Approximate values from a learned model (not calculations):

We ran ML-r2SCAN meta-GGA on rhombohedral Mn₂Pd₉Bi (R-3m, no. 166) and found that its electronic density of states at the Fermi level N(EF) is 0.59 per eV per atom.